Surrogate-model predictions

zinc-blende BAs, vanadium interstitial defect paired with a H interstitial defect by estimated hybrid DFT (HSE06) -> binding energy (positive if they attract) (H_i(0) + vanadium_i(+1) → H_i–vanadium_i(+1)) 0.99 eV
β-Si3N4, Ag occupying one Si site as a nearest neighbour of Fe on the Si sublattice by estimated HSE06 -> binding energy (positive if they attract) (Fermi level at the conduction band's bottom) -2.15 eV